ML-DFT-r2SCAN gives Dy2Zn3In3 (Pmmm) an unscreened plasma frequency of 5.34 eV.